Surrogate-model predictions

We ran estimated HSE06 on Hf-site Zr neighboring Fe at an interstitial site (Zr<sub>Hf</sub>–Fe<sub>i</sub>) in monoclinic hafnium dioxide in P2<sub>1</sub>/c (remark: shallow levels aren't counted) and found that its (2+/3+) triple donor level above the valence band is 1.84 eV.
When a substitutional Ge atom neighboring a substitutional Pt atom (Ge<sub>Si</sub>–Pt<sub>Si</sub>) in elemental silicon-I is calculated with surrogate HSE06, the binding energy for neutral defects (positive means attraction) is 0.1 eV.
We ran ML-HSE06 on C-site Ga neighboring C-site Sn (Ga<sub>C</sub>–Sn<sub>C</sub>) in β-carborundum and found that its binding energy for neutral defects (positive means attraction) is 0.39 eV.
We ran ML-estimated HSE06 on Al-site Nb neighboring H at an interstitial site (Nb<sub>Al</sub>–H<sub>i</sub>) in sapphire (aluminium oxide) and found that its binding energy for (Nb<sub>Al</sub>–H<sub>i</sub>)<sup>•••</sup> from Nb<sub>Al</sub><sup>••</sup> + H<sub>i</sub><sup>•</sup> (positive means attraction) is -0.68 eV.
When Al-site Ge neighboring Al-site Mn (Ge<sub>Al</sub>–Mn<sub>Al</sub>) in w-aluminium nitride is calculated with estimated HSE06, the binding energy for (Ge<sub>Al</sub>–Mn<sub>Al</sub>)′′ from Ge<sub>Al</sub>′ + Mn<sub>Al</sub>′ (positive means attraction) is -0.16 eV.
When Zr-site Ba neighboring F at an interstitial site (Ba<sub>Zr</sub>–F<sub>i</sub>) in m-zirconium oxide is calculated with ML-estimated HSE06, the binding energy for neutral defects (positive means attraction) is 1.53 eV.